Estimated by a model fitted to DFT

Task: estimate the estimated hybrid DFT (HSE06) result for Cu on Hf's site next to interstitial Li in HfO2 (Pca21) (remark: shallow levels aren't counted).
Answer: acceptor ionization energy (0/-) 1.61 eV

Task: estimate the estimated hybrid DFT (HSE06) result for the aluminum-nitrogen pair (Al_Si–N_i) in 4H-silicon carbide (remark: shallow levels aren't counted).
Answer: (2+/+) level relative to the valence band maximum 0.15 eV